# ML estimates for real and hypothetical materials (not simulated directly)

When P16H12N2S2 in P21/m is calculated with ML-r2SCAN+rVV10, the effective mass of holes is 2.23 m₀.
We ran ML-DFT-r2SCAN on SiNi9As3Rh21 in Pm and found that its ω_p is 2.67 eV.
When RbK2O in P-1 is calculated with ML-DFT-HSE06, the estimated E_gap is 0.00 eV.
When ZrRu2 on AlSb(001) is calculated with ML-r2SCAN with HSE06 band edges (remark: this method failed a lab check), the Schottky barrier to the conduction band is 0.92 eV.
We ran ML-DFT-r2SCAN on a dilute Ag solute in Zn in Fm-3m and found that its enthalpy of solution from the pure element is 0.24 eV.
When Li₄AuSn₂ in No. 1 is calculated with ML-r2SCAN, quasi-harmonic to first order, the mean linear thermal expansion coefficient at room temperature from r2SCAN is 26.9 ppm/°C.
When a neutral B-site vacancy in CuLi₂BS₄ in No. 82 (B-rich conditions) is calculated with ML-DFT-r2SCAN, the E_f is 3.06 eV.
When Fe2Sc4O9 in Ia-3 is calculated with ML-r2SCAN+U, the effective mass of holes is 7.5 m₀.
We ran ML-r2SCAN+rVV10 with HSE06 band edges on P63/mmc La(0001) on Fm-3m MgS(100) (remark: this method failed a lab check) and found that its Schottky barrier to the conduction band is 0.48 eV.
When Al₃In₂GaP₆ in No. 160 is calculated with ML-DFT-r2SCAN, the estimated E_gap is 1.75 eV.
When TlBiCuSbS₄ in No. 4 is calculated with ML-DFT-HSE06, the estimated E_gap is 1.72 eV.
We ran ML-DFT-r2SCAN on the (100) surface of LaNbGa in P4/nmm and found that its work function Φ is 3.23 eV.